ML-HSE06 gives SrMn2AlF9 [Cmc21] an estimated VBM–CBM gap of 5.48 eV.
ML-r2SCAN+rVV10 with HSE06 band edges predicts that the 1L phosphorene/Al(111) interface (remark: this method failed a lab check) has an Ec − EF at the interface of 0.41 eV.
ML-r2SCAN with HSE06's shift gives amorphous S20Sb24Te56 (remark: a learned potential made the glass; this method failed a lab check) an estimated optical band gap (Tauc) of 0.66 eV.
ML-r2SCAN+rVV10 gives a (130)-oriented surface of orthorhombic Nb4GeC2 [#63] an electron work function of 4.22 eV.
ML-r2SCAN+rVV10 with HSE06 band edges predicts that the orthorhombic W2C(010)/orthorhombic TcP3(100) interface (remark: this method failed a lab check) has an Ec − EF at the interface of 0.23 eV.
ML-r2SCAN+rVV10 gives amorphous Hf0.75Y0.14Al0.11OxNy (N/(N+O) = 0.5) (remark: a learned potential made the glass) an elastic modulus (E) of 155 GPa.
ML-HSE06 + SOC gives In0.8125Al0.1875As0.5P0.5/MgSe on ZnTe(001) (remark: this method failed a lab check) a valence band offset of In0.8125Al0.1875As0.5P0.5 with respect to MgSe of 1.53 eV.
ML-r2SCAN predicts that a (001)-oriented surface of orthorhombic PdNi [#62] has an electron work function of 4.68 eV.
ML-r2SCAN gives amorphous Si0.65Zr0.21Ge0.14O2 (remark: a learned potential made the glass) a static dielectric constant ε0 of 5.95.
ML-r2SCAN gives amorphous Si0.82B0.09Ca0.09O1.865 (remark: a learned potential made the glass) a static dielectric constant ε0 of 4.57.
ML-r2SCAN predicts that tetragonal ZnCo2Sc2 [#127] has a shear modulus of elasticity of 39.0 GPa.
ML-r2SCAN gives a-SiO2/(Be,Ti)Ox/a-HfO2 (Be:Ti = 50:50 in the interlayer) (remark: a learned potential made the glass; this method failed a lab check; the HfO2 is largely crystalline) a Vt shift of 0.030 V.
ML-r2SCAN+rVV10 predicts that trigonal CuRbTe [#156] has a shear modulus of elasticity of 15.6 GPa.
ML-r2SCAN predicts that the (015) surface of Li4Sr3Bi4 [Immm] has an electron work function of 3.68 eV.
ML-HSE06 predicts that the (331) surface of Cs2ZrCl6 [Fm-3m] (from the bulk band edges) has an ionization potential of 8.06 eV.
ML-r2SCAN gives the Au impurity in Cu at T = 900 K an intergranular segregation free energy of -0.32 eV.